Estimates for ideal, clean interfaces

tetragonal LaOCl(001) on trigonal La2O2S(0001) by estimated r2SCAN+rVV10 -> separation work 0.36 J/m2
VN(110)/Os(0001) interface by estimated r2SCAN+rVV10 (remark: this method has passed no lab check, and failed one on pairs that react) -> ideal work of separation (W_sep) 3.94 J/m2
monoclinic Ti8Se3(001) on delafossite PtCoO2(01-12) by estimated r2SCAN+rVV10 -> separation work 3.54 J/m2
face-centered cubic Pt(111) on orthorhombic Y4C5(100) by estimated r2SCAN+rVV10 -> separation work 2.95 J/m2
orthorhombic Na3AgO2(110) on tetragonal AgAlSe2(101) by estimated r2SCAN+rVV10 -> separation work 2.05 J/m2
D019 Ti3Al(0001) on cubic SrTiO3(110) by estimated r2SCAN+rVV10 (remark: this method failed a lab check: work of separation) -> separation work 2.6 J/m2
cubic NbRuSb(110) on chalcopyrite CuAlTe2(110) by estimated r2SCAN+rVV10 -> separation work 1.87 J/m2
W5Si3-type V5Si3(101) on hexagonal close-packed Os(0001) by estimated r2SCAN+rVV10 -> separation work 5.61 J/m2
scheelite-type SrZnF4(112) on hexagonal Si3N4(10-10) by estimated r2SCAN+rVV10 -> separation work 2.03 J/m2
cubic LuPd(100) on hexagonal YSi2(11-20) by estimated r2SCAN+rVV10 -> separation work 2.52 J/m2
Fm-3m TiN(100) on Cmcm NbB(111) by estimated r2SCAN+rVV10 -> separation work 2.33 J/m2
wurtz-stannite AgCd2GaS4(110) on cubic GaN(111)A by estimated r2SCAN+rVV10 -> separation work 1.4 J/m2
Cmcm HfTe5(010) on Fm-3m Al(110) by estimated r2SCAN+rVV10 -> separation work 0.53 J/m2
cubic Mo3Ge(111) on trigonal TiSe2(0001) by estimated r2SCAN+rVV10 -> separation work 2.1 J/m2
pyrite CuS2(110) on orthorhombic inverse perovskite Sr3SiO(001) by estimated r2SCAN+rVV10 (remark: this method failed a lab check: work of separation) -> separation work 2.18 J/m2
tetragonal NbAs(101) on hexagonal Be(0001) by estimated r2SCAN+rVV10 -> separation work 2.65 J/m2